Machine-learning estimates, not calculations

1. monoclinic HfO2 (space group P21/c), Be on Hf's site next to Y on Hf's site: surrogate HSE (remark: shallow levels aren't counted) transition level above valence band (+2/+1) 0.18 eV